# Neural-network predictions for possibly hypothetical materials (not simulated directly)

According to ML-r2SCAN with HSE06 band edges, antisite aluminum on the oxygen sublattice (AlO) in Y16Al15RuO48 [P-1] (in the growth that favours it most) (remark: further charges may be stable) has a formation energy with Fermi level in mid gap of 5.91 eV.
At the ML-r2SCAN and PBEsol+U level, Mn2SiO4 [Pnma] shows a static dielectric constant of 10.0.